Machine-learning estimates, not calculations

At the ML-estimated HSE06 level, Ag substituting for Si paired with one Li atom in an interstitial position at nearest-neighbour distance in silicon shows a binding energy (positive if they attract) (Ag_Si(-2) + Li_i(+1) → Ag_Si–Li_i(-1)) of 1.2 eV.
According to estimated HSE06, substitutional Cl on the C site with a single Ga atom replacing C as its nearest neighbour in 4H-SiC has a binding energy (positive if they attract) (Cl_C(-1) + Ga_C(-1) → Cl_C–Ga_C(-2)) of 0.1 eV.
At the ML-predicted r2SCAN level, the Nb interstitial, q = 0 in BN (hexagonal) shows a diffusion barrier of 0.47 eV.
According to ML-predicted r2SCAN, Re_Rh + V_Rh complex in Rh (fcc) has a rate-limiting migration barrier of 2.01 eV.